Values estimated by a neural network for real and hypothetical materials

ML-r2SCAN+SOC run on ULiCsCl7 (space group #165) finished: conduction spin splitting = 0.0 meV